Estimates for ideal, clean interfaces

orthorhombic K2Se3 (110) on top of trigonal Pr2O3 (0001) by ML-r²SCAN+rVV10 → separation work 0.74 J/m^2
cubic LaRh2 (110) on top of CuAu-type NbIr (110) by ML-r²SCAN+rVV10 → separation work 4.18 J/m^2
MgCu2-type ScNi2 (111) on top of cubic CdSe (110) by ML-r²SCAN+rVV10 (remark: this method failed a lab check: work of separation) → separation work 2.09 J/m^2
B32 LiGa (100) on top of tetragonal TaRu (101) by ML-r²SCAN+rVV10 → separation work 2.81 J/m^2
hexagonal Zr (10-10) on top of α-GaF3 (01-12) by ML-r²SCAN+rVV10 (remark: this method failed a lab check: work of separation) → separation work 2.66 J/m^2
NbSi2 (0001)–Mg (0001) interface by ML-r²SCAN+rVV10 (remark: this method has passed no lab check, and failed one on pairs that react) → ideal work of separation (W_sep) 2.07 J/m^2
I4/mcm Nb5Ge3(110) on Fmmm Cs2P3(001) by ML-r²SCAN+rVV10 (remark: this method failed a lab check: work of separation) → separation work 0.42 J/m^2
α-Ti3SiC2 (0001) on top of orthorhombic WTe2 (001) by ML-r²SCAN+rVV10 → separation work 2.16 J/m^2
P-3m1 Ta2C(01-11) on I4/mmm TiGa3(101) by ML-r²SCAN+rVV10 → separation work 3.25 J/m^2
cubic Pd3Sn (110) on top of hexagonal Hf5Si3 (10-10) by ML-r²SCAN+rVV10 → separation work 4.5 J/m^2
Nb2O5 (110)–Ir (001) interface by ML-r²SCAN+rVV10 (remark: this method failed a lab check: a work of adhesion's change between two substrates) → ideal work of separation (W_sep) 1.39 J/m^2
R-3m PdCoO2(01-12) on Im-3m Cr(100) by ML-r²SCAN+rVV10 → separation work 3.41 J/m^2
orthorhombic Ag3Sn (001) on top of TaN (10-11) (P-62m) by ML-r²SCAN+rVV10 → separation work 1.78 J/m^2
trigonal Co2AlSi2 (0001) on top of hexagonal Nb3Se4 (10-10) by ML-r²SCAN+rVV10 → separation work 1.51 J/m^2
Pm-3m TmAu(111) on Pmmn Cu3Sn(100) by ML-r²SCAN+rVV10 → separation work 2.37 J/m^2
cubic MgPd (111) on top of face-centered cubic Pt (100) by ML-r²SCAN+rVV10 → separation work 3.75 J/m^2